Estimated by a model fitted to DFT

PbS (110) [Fm3̄m] on top of AlGaAs₂ (100) [P4̄m2] [zincblende (110)] / ML-predicted r2SCAN+rVV10 / interfacial work of separation: 1.16 J/m2
Fm-3m Pb(111) on Pm-3m RuAl(111) / ML-predicted r2SCAN+rVV10 / interfacial work of separation: 2.91 J/m2
Mo₂C (101) [Pbcn] on top of SrGd₂O₄ (100) [Pnma] / ML-predicted r2SCAN+rVV10 (remark: this method failed a lab check: work of separation) / interfacial work of separation: 1.55 J/m2
Pm-3m YMg(110) on F-43m SiGe(110) / ML-predicted r2SCAN+rVV10 (remark: this method failed a lab check: work of separation) / interfacial work of separation: 2.84 J/m2
HfH₂ (112) [I4/mmm] on top of HoTl (100) [Pm3̄m] / ML-predicted r2SCAN+rVV10 / interfacial work of separation: 2.34 J/m2
Pm-3m ScPt(111) on I4/mmm K2MgH4(001) / ML-predicted r2SCAN+rVV10 (remark: this method failed a lab check: work of separation) / interfacial work of separation: 0.88 J/m2
Nb₄AlC₃ (0001) [P6₃/mmc] on top of SrNbO₃ (010) [Pnma] / ML-predicted r2SCAN+rVV10 / interfacial work of separation: 2.59 J/m2
FePt (001) [P4/mmm] on top of CoSi₂ (111) [Fm3̄m] / ML-predicted r2SCAN+rVV10 / interfacial work of separation: 3.96 J/m2
YSi (111) [Cmcm] on top of Zr₃Ge (100) [P4₂/n] / ML-predicted r2SCAN+rVV10 / interfacial work of separation: 2.47 J/m2
RuO₂ (110) [P4₂/mnm] on top of CoF₂ (100) [P4₂/mnm] / ML-predicted r2SCAN+rVV10 (remark: this method failed a lab check: work of separation) / interfacial work of separation: 0.79 J/m2
LiAlO₂ (100)–AgMg (110) interface / ML-predicted r2SCAN+rVV10 (remark: this method failed a lab check: a work of adhesion's change between two substrates) / interfacial work of separation: 0.47 J/m2
NiB (111) [Cmcm] on top of Cu₃TaSe₄ (110) [P4̄3m] / ML-predicted r2SCAN+rVV10 (remark: this method failed a lab check: work of separation) / interfacial work of separation: 0.8 J/m2
CaZrO₃ (001) [Pnma] on top of Si₃N₄ (101̄0) [P31c] / ML-predicted r2SCAN+rVV10 / interfacial work of separation: 4.01 J/m2
I41md NbP(001) on Pnma BaSi2O5(100) / ML-predicted r2SCAN+rVV10 (remark: this method failed a lab check: work of separation) / interfacial work of separation: 0.67 J/m2
Ti₃AlC (111) [Pm3̄m] on top of CaTi₂O₄ (010) [Cmcm] / ML-predicted r2SCAN+rVV10 / interfacial work of separation: 3.29 J/m2
Mo₂C (010) [Pbcn] on top of YbIn (100) [Pm3̄m] / ML-predicted r2SCAN+rVV10 / interfacial work of separation: 2.98 J/m2